# Predictions of a model fitted to DFT (not simulated directly)

[ML-r2SCAN+rVV10] C12H12CuN8 in P-1: hole eff. mass = 15.5 m_e
[ML-r2SCAN+rVV10, averaged at 300 K] AcRb3O3 in Imma: average hole effective mass = 2.07 m_e
[ML-r2SCAN+rVV10] Ba2NaCsSb2 in P4mm: hole eff. mass = 0.87 m_e
[ML-r²SCAN] MoMg2ScO6 in P1: hole eff. mass = 10.9 m_e
[ML-r²SCAN] Ag6Zn5Na10Br18Cl8 in C2/m: hole eff. mass = 2.94 m_e
[ML-r2SCAN+rVV10] C12H24Cl2CuCr2N4O8 in P-1: hole eff. mass = 30.0 m_e
[ML-r2SCAN+rVV10, averaged at 300 K] Ag2NiIn2ZnF12 in R3: average hole effective mass = 19.5 m_e
[ML-r2SCAN+U] CoZnSrF6 in P-31c: hole eff. mass = 37 m_e
[ML-r²SCAN] LaNaSiS4 in C2: hole eff. mass = 1.29 m_e
[ML-r²SCAN] NbTiBi2NdO9 in P4: hole eff. mass = 3.06 m_e
[ML-r²SCAN] InGa7P8 in F-43m: hole eff. mass = 0.46 m_e
[ML-r2SCAN+rVV10] C8H18S2Te in C2/c: hole eff. mass = 7.4 m_e